tetragonal ordered Zn$_{0.75}$Mg$_{0.25}$S [I$\bar{4}$2m] by ML-r²SCAN → formation energy from the elements -1.14 eV per atom
monolayer BiOBr on AuAl2(111) by ML-r2SCAN+rVV10 with HSE06 band edges (remark: this method failed a lab check) → Schottky barrier height for electrons -0.49 eV
triclinic LiVMoO$_{6}$ [P$\bar{1}$] by ML-r²SCAN → average linear thermal expansion coefficient at 300 K 17.7 10⁻⁶/K
1L TiS$_{3}$ on a Cu(111) electrode by ML-r2SCAN+rVV10 with HSE06 band edges (remark: this method failed a lab check) → Schottky barrier height for electrons 0.19 eV
tetragonal CuZn$_{2}$GaTe$_{4}$ [I$\bar{4}$2m], point defect Hg$_{\mathrm{Ga}}$ by an ML model of the study of a defect (r2SCAN, against HSE06's band edges) (remark: further charges may be stable) → defect formation energy E$_{f}$ (E$_{F}$ at midgap, most favorable chemical potentials) -0.03 eV
CuAl in contact with c-BN(001) by ML-r2SCAN with HSE06 band edges (remark: this method failed a lab check) → Schottky barrier height for electrons 2.92 eV
SiS2 [P21/c], N on S's site by ML-r2SCAN with HSE06 band edges (remark: further charges may be stable) → (0/-1) level relative to the valence band maximum 1.30 eV
monoclinic K$_{2}$TeI$_{6}$ [P2$_{1}$/c], point defect V$_{\mathrm{I}}$ by ML-HSE06 (remark: further charges may be stable) → (+1/0) level relative to the valence band maximum 1.10 eV
cubic ScSb [Fm$\bar{3}$m] by ML-r2SCAN+rVV10 → B$_{0}$ 73 GPa
TlSnBr2H [R3c] by ML-HSE06 → estimated E$_{gap}$ 2.77 eV
trigonal In$_{4}$W$_{2}$CON$_{6}$ [P3$_{1}$] by an ML model of a calculation of effective masses (r2SCAN on HSE06's structure, without spin-orbit coupling) → ⟨m$_{h}$*⟩ 2.99 mₑ
amorphous Al41Co34B25 oxide by ML-r2SCAN+rVV10 (remark: a learned potential made the glass) → density ρ 3.55 g/cm³
monoclinic TaAlH$_{2}$O$_{4}$ [P2$_{1}$/c] by ML-r2SCAN+rVV10 → isotopically pure average lattice thermal conductivity at 300 K (r2SCAN, BTE) 16.9 W/(m K)
hexagonal Zr$_{6}$FeAs$_{2}$ [P$\bar{6}$2m] by ML-r²SCAN → shear modulus G 65 GPa
BaTiO$_{3}$/Ba$_{0.5}$Pb$_{0.5}$HfO$_{3}$ heterojunction on PrScO$_{3}$(001) by an ML model of a dielectric-dependent hybrid+SOC (remark: this method failed a lab check) → conduction band offset ΔE$_{c}$ (positive if lower in the first layer) 1.06 eV
InP(100) [F$\bar{4}$3m] on CaO$_{2}$(001) [I4/mmm] by ML-r2SCAN+rVV10 with HSE06 band edges → valence band offset ΔE$_{v}$ (positive if lower in the substrate) 1.63 eV
hexagonal Zr [P6/mmm], isolated Co solute atom by ML-r²SCAN → solution energy relative to the elemental solute 0.89 eV
glassy Sr$_{0.3}$Ta$_{0.29}$Al$_{0.22}$Si$_{0.19}$O$_{1.735}$ by ML-r²SCAN (remark: a learned potential made the glass) → estimated band gap including tail states 4.11 eV
HfTaO3N [P21], (10-2) surface, from the bulk band edges by ML-HSE06 → ionization potential 7.33 eV
LaCuO2 [P3m1], O vacancy by ML-DD-RSH-CAM (remark: further charges may be stable) → (+1/0) level relative to the valence band maximum 2.31 eV
tetragonal Cu$_{2}$Ge (102) [P4/nmm] by ML-RPBE → hydrogen adsorption energy calculated with the RPBE functional 0.05 eV
orthorhombic Cs$_{2}$CoCl$_{4}$ [Pnma] by ML-r2SCAN+rVV10 → B$_{0}$ 16.5 GPa
cubic TiPd$_{3}$ [Pm$\bar{3}$m], V$_{\mathrm{Pd}}$ migration, path: the easiest by ML-r2SCAN on a learned potential's paths → activation barrier for hopping 1.18 eV
bilayer Nb2PS2 by ML-r2SCAN+rVV10 (remark: this method failed a lab check) → interlayer separation energy 0.386 J/m²
YIr in contact with β-Ga$_{2}$O$_{3}$($\bar{2}$01) by ML-r2SCAN with HSE06 band edges (remark: this method failed a lab check) → Schottky barrier height for electrons -0.19 eV
triclinic Ba$_{4}$PbMo$_{5}$O$_{10}$Cl$_{20}$ [P1] by ML-r²SCAN → formation energy from the elements -2.05 eV per atom
ReO$_{3}$ in contact with β-Ga$_{2}$O$_{3}$(100) by ML-r²SCAN → specific interfacial energy 0.85 J/m²
tetragonal GaHfMoO$_{6}$ [P4$_{2}$nm] by ML-r2SCAN+U → CBM effective mass 5.0 mₑ
Ag2ZnGeTe2S2 [C2] by ML-r²SCAN → static dielectric constant κ 12.1
LaTa2Be2Ir2Pd7 [Pmm2] by ML-r²SCAN → formation energy from the elements -0.59 eV per atom
LaNGe2 [P4/mmm] by ML-r²SCAN → formation energy from the elements -0.61 eV per atom
tetragonal ZnAl$_{2}$SiP$_{4}$ (110) [I$\bar{4}$2m] by ML-r²SCAN → DFT-r2SCAN OOH adsorption energy 2.99 eV